Machine-learning estimates, not calculations

compound  method  remark  work of separation W_sep [J/m2]
Cr3C(011)/HfB12(100) stack  surrogate r2SCAN+rVV10  -  5.2
CaZnF4(001)/Cu3TaS4(110) stack  surrogate r2SCAN+rVV10  -  0.5
TiSi2(021) [Cmcm]/AlP(110) stack  surrogate r2SCAN+rVV10  this method failed a lab check: work of separation  1.4
SmRh(110)/NaInSe2(10-14) stack  surrogate r2SCAN+rVV10  this method failed a lab check: work of separation  1.5
Cmcm KCuO2(010) on Fdd2 PtF4(110)  surrogate r2SCAN+rVV10  -  0.9
Ag3Sn(001)/cubic La(100) stack  surrogate r2SCAN+rVV10  -  2.2
YGe(111)/PtTe2(0001) stack  surrogate r2SCAN+rVV10  -  1
K(110)/ZrC(001) interface  surrogate r2SCAN+rVV10  this method has passed no lab check, and failed one on pairs that react  0.6